{"compound": "tetragonal ordered Ga3Te2.5Se7.5Pt3", "space_group": "No. 123", "method": "ML-r2SCAN+rVV10", "remark": "without LO-TO splitting", "highest Γ-point phonon frequency [cm⁻¹]": 283}
{"compound": "monoclinic Cs2Mg3H8(31-1) surface", "space_group": "No. 12", "method": "ML-r²SCAN", "E_surf [J/m²]": 0.25}
{"compound": "monoclinic Zn(NO3)2·2H2O", "space_group": "No. 14", "method": "ML-r2SCAN+rVV10", "electron band mass [m₀]": 6.9}
{"compound": "Zn2AlPN4", "space_group": "Pc", "method": "ML-HSE06", "estimated VBM–CBM gap [eV]": 4.70}
{"compound": "Yb on 3C-SiC(001)", "method": "ML-r²SCAN", "specific interfacial energy [J/m²]": 1.18}
{"compound": "NbHf on an amorphous zirconia substrate", "method": "ML-r²SCAN", "remark": "a learned potential made the glass", "W_sep (unrelaxed) [J/m²]": 4.08}
{"compound": "BiAl0.25Sc0.75O3/Ba0.5Pb0.5SnO3 (substrate: Ba0.5Pb0.5HfO3(001))", "method": "an ML model of a dielectric-dependent hybrid with spin–orbit coupling", "remark": "this method failed a lab check", "ΔEc (Ba0.5Pb0.5SnO3 relative to BiAl0.25Sc0.75O3) [eV]": -1.02}
{"compound": "trigonal silica (10-10)/antifluorite potassium sulfide (110) heterojunction", "method": "ML-r2SCAN+rVV10 with HSE06 band edges", "ΔEv (SiO2 relative to K2S) [eV]": -3.26}
{"compound": "CsTi2BiTe", "space_group": "I4mm", "method": "ML-r²SCAN", "bulk elastic modulus [GPa]": 27.7}
{"compound": "orthorhombic Cs2Te2S", "space_group": "No. 62", "method": "ML-HSE06", "estimated VBM–CBM gap [eV]": 1.72}
{"compound": "triclinic W7S8", "space_group": "No. 2", "system": "at a temperature of 300 K", "method": "ML-r²SCAN", "isotopically pure lattice thermal conductivity [W m⁻¹ K⁻¹]": 6.6}
{"compound": "Ca17Al4Si7Hg7", "space_group": "Cmme", "method": "ML-r2SCAN+rVV10", "Drude plasma frequency [eV]": 1.76}
{"compound": "Cu2O", "space_group": "Pn-3m", "system": "Mg on Cu's site", "method": "ML-r2SCAN with HSE06 band edges", "remark": "further charges may be stable", "(+/0) thermodynamic transition level above the valence band edge [eV]": 1.66}
{"compound": "SrHfTi2O7", "space_group": "I-4m2", "system": "temperature: 300", "method": "ML-r²SCAN", "r2SCAN-BTE orientationally averaged lattice thermal conductivity at 300 K in the isotopically pure limit [W m⁻¹ K⁻¹]": 3.21}
{"compound": "TaSiYON glass (15.2 at.% Ta, 12 at.% Si, 8.1 at.% Y, 45.9 at.% O and 18.8 at.% N)", "method": "ML-r²SCAN", "remark": "a learned potential made the glass", "energy of formation per atom [eV atom⁻¹]": -2.52}
{"compound": "Co-Nb-Si glass (19 at.% Nb and 12 at.% Si, balance Co)", "method": "ML-r²SCAN", "remark": "a learned potential made the glass", "density ρ [g/cc]": 8.42}
{"compound": "monoclinic Na3CuSnSe4", "space_group": "No. 14", "method": "ML-r2SCAN+rVV10", "effective mass of holes [m₀]": 1.85}
{"compound": "Rh(001) on LiGaO2(010) (β-NaFeO2 structure)", "method": "ML-r2SCAN+rVV10 with HSE06 band edges", "electron Schottky barrier [eV]": 1.86}
{"compound": "Ba3MgNb2O9", "space_group": "P-3m1", "system": "Tb on Ba's site", "method": "ML-r2SCAN with HSE06 band edges", "remark": "further charges may be stable; 4f levels left out", "(+/0) thermodynamic transition level above the valence band edge [eV]": 3.96}
{"compound": "ScNi on H-terminated diamond(110)", "method": "ML-r²SCAN", "specific interfacial energy [J/m²]": 0.53}
{"compound": "orthorhombic iron carbide (010)/hexagonal titanium (0001), coincidence cell 2", "method": "ML-r2SCAN+rVV10", "remark": "this method failed a lab check", "work of separation W_sep [J/m²]": 5.12}
{"compound": "monoclinic Ba4Sn2Bi5", "space_group": "No. 10", "method": "ML-r2SCAN+rVV10", "bulk elastic modulus [GPa]": 34.5}
{"compound": "orthorhombic ScAlGa6As8", "space_group": "No. 19", "method": "ML-r²SCAN", "electronic dielectric permittivity εel (r2SCAN meta-GGA)": 11.2}
{"compound": "tetragonal LaNi4As3(100) surface", "space_group": "No. 123", "method": "ML-r²SCAN", "E_surf [J/m²]": 0.96}
{"compound": "tetragonal potassium tetrachloropalladate(II) (111) contacted by rhombohedral trinickel diselenide (10-11)", "method": "ML-r2SCAN+rVV10 with HSE06 band edges", "remark": "this method failed a lab check", "electron Schottky barrier [eV]": 0.69}
{"compound": "orthorhombic ZnGa14Ag", "space_group": "No. 59", "method": "ML-r²SCAN", "estimated VBM–CBM gap [eV]": 0.00}
{"compound": "hexagonal silver cobalt oxide (10-10) contacted by β-WP2 (010)", "method": "ML-r2SCAN+rVV10 with HSE06 band edges", "remark": "this method failed a lab check", "electron Schottky barrier [eV]": 1.09}
{"compound": "ZnGeP2", "space_group": "I-42d", "system": "Rh on P's site, in the growth that favours it most", "method": "ML-r2SCAN with HSE06 band edges", "remark": "further charges may be stable", "E_form (EF at midgap) [eV]": 2.29}
{"compound": "BL TaFeTe3", "method": "ML-r2SCAN+rVV10", "remark": "this method failed a lab check", "ideal work of separation [J/m²]": 0.334}
{"compound": "zinc-blende aluminum antimonide (110)/rhombohedral Ba2BiSbO6 (01-12) heterojunction", "method": "ML-r2SCAN+rVV10 with HSE06 band edges", "ΔEv (AlSb relative to Ba2BiSbO6) [eV]": 1.23}
{"compound": "cubic sodium fluoride (100)/cubic strontium titanate (100) heterojunction", "method": "ML-r2SCAN+rVV10 with HSE06 band edges", "ΔEv (NaF relative to SrTiO3) [eV]": -2.66}
{"compound": "β-Al0.5In0.25Ga1.25O3/β-AlIn0.5Ga0.5O3 (substrate: β-AlIn0.25Ga0.75O3(001))", "method": "an ML model of a dielectric-dependent hybrid with spin–orbit coupling", "remark": "this method failed a lab check", "ΔEv (β-Al0.5In0.25Ga1.25O3 relative to β-AlIn0.5Ga0.5O3) [eV]": 0.02}